Surrogate-model predictions

bixbyite In2O3 (space group Ia-3), Mn on In's site next to interstitial C by ML-predicted HSE06 (remark: shallow levels aren't counted) -> +4/+2 ionization level above the VBM 1.72 eV
monoclinic Ga2O3, Sr_Ga substitution next to an O interstitial by estimated HSE06 (remark: shallow levels aren't counted) -> thermodynamic +1/0 level above the valence band 0.84 eV
AlAs (space group F-43m), vacancy-mediated Br diffusion, zinc-blende, on As's site, paired with a vacancy of As, charge -1 by ML-r2SCAN -> migration barrier 2.82 eV
2H-MoS2, Mg_Mo-Sc_Mo pair by surrogate HSE06 -> binding energy (positive if they attract) (Fermi level at the conduction band's bottom) -1.68 eV
wurtzite ZnO (space group P63mc), complex of the Co_i defect and the Cu_i defect at nearest-neighbour separation by ML-predicted HSE06 (remark: shallow levels aren't counted) -> (+3/+2) level measured from the valence band maximum 0.77 eV
diamond (C), Mg occupying one C site next to an extra Ni atom between lattice sites by ML-predicted HSE06 (remark: shallow levels aren't counted) -> 0/-1 level below the conduction band minimum 2.39 eV
Hf0.5Zr0.5O2 in hafnia's polar orthorhombic form, with Hf and Zr in alternate (001) planes, complex of As replacing an O atom and Ca replacing a Hf atom by ML-estimated HSE06 -> binding energy (positive if they attract) (between neutral defects) 3.65 eV
diamond-cubic Ge (space group Fd-3m), P_Ge-S_Ge complex by surrogate HSE06 -> pair binding energy (P_Ge(+1) + S_Ge(0) → P_Ge–S_Ge(+1)) 0.92 eV
β-Si3N4, Si vacancy directly beside Hf at a site normally held by Si by ML-predicted HSE06 (remark: shallow levels aren't counted) -> ε(0/-1) above the valence band maximum 1.06 eV
α-Al2O3, Cd-on-Al substitution adjacent to the P_Al substitutional defect by surrogate HSE06 -> neutral complex dissociation energy 4.2 eV
Y3Al5O12 (space group Ia-3d), 0 state of Fe interstitial, garnet by estimated r2SCAN -> hopping barrier for long-range diffusion 0.51 eV
HfO2, 0 state of the interstitial S atom, polar orthorhombic by ML-predicted HSE06 -> migration barrier 0.97 eV
wurtzite GaN, S in interstitial configuration in the +2 charge state by ML-predicted r2SCAN -> migration barrier 1.3 eV
3C-SiC (space group F-43m), C on the Si sublattice paired with K at an interstitial site at nearest-neighbour distance by ML-predicted HSE06 -> pair binding energy (C_Si(0) + K_i(+1) → C_Si–K_i(+1)) 0.41 eV
InGaZnO4 (space group P2/m), K on Ga's site next to Ta on Ga's site, an ordered alloy by ML-predicted HSE06 (remark: shallow levels aren't counted) -> +1/0 level below the conduction band minimum 2.26 eV
GaAs, substitutional Ta on the Ga sublattice diffusing with a Ga vacancy [-1], zinc-blende by ML-estimated r2SCAN -> migration barrier 2.03 eV